Estimated by a model fitted to DFT

According to estimated r²SCAN+rVV10, Sc3InN(100) on top of Cu2ZnSiS4(110) (remark: this method failed a lab check: work of separation) has a work of interfacial separation of 1.24 J m-2.
At the estimated r²SCAN+rVV10 level, Rh(111) on top of TiRu(110) shows a work of interfacial separation of 5.37 J m-2.
At the estimated r²SCAN+rVV10 level, AlInAs2(001) [zincblende (100)] on top of Cu2ZnSnSe4(001) shows a work of interfacial separation of 1.79 J m-2.
At the estimated r²SCAN+rVV10 level, TaRu(110) on top of KCl(100) (remark: this method failed a lab check: work of separation) shows a work of interfacial separation of 0.73 J m-2.
At the estimated r²SCAN+rVV10 level, HfSi2(010) on top of hexagonal La(0001) shows a work of interfacial separation of 2.9 J m-2.
According to estimated r²SCAN+rVV10, Al3Sc(111) on TaC(001) (rock salt structure) (remark: this method has passed no lab check, and failed one on pairs that react) has a work of separation (WoS) of 1.94 J m-2.
According to estimated r²SCAN+rVV10, Im-3m V(110) on Fd-3m ZnFe2O4(110) (remark: this method failed a lab check: work of separation) has a work of interfacial separation of 3.71 J m-2.
According to estimated r²SCAN+rVV10, CaCO3(0001) on top of hexagonal BN(0001) has a work of interfacial separation of 0.29 J m-2.
At the estimated r²SCAN+rVV10 level, Cr2AlC(0001) on top of TiIr3(110) shows a work of interfacial separation of 5.54 J m-2.
According to estimated r²SCAN+rVV10, YAlO3(100) on top of Sr3P2O8(01-12) has a work of interfacial separation of 1.75 J m-2.
According to estimated r²SCAN+rVV10, HgCdTe2(112) [zincblende (110)] on top of RuSi(110) has a work of interfacial separation of 1.54 J m-2.
According to estimated r²SCAN+rVV10, cubic C(100) on top of Cu2HgSiTe4(110) has a work of interfacial separation of 1.58 J m-2.
At the estimated r²SCAN+rVV10 level, Pd2Si(11-21) on top of Pt3Si(110) shows a work of interfacial separation of 3.16 J m-2.
According to estimated r²SCAN+rVV10, SrCaSi(001) on top of Y6WO12(11-20) has a work of interfacial separation of 1.52 J m-2.
At the estimated r²SCAN+rVV10 level, R-3m PtCoO2(0001) on F-43m ZnSe(110) (remark: this method failed a lab check: work of separation) shows a work of interfacial separation of 2.59 J m-2.
According to estimated r²SCAN+rVV10, Zr2Ni(211) on top of hexagonal CdS(10-10) (remark: this method failed a lab check: work of separation) has a work of interfacial separation of 2.11 J m-2.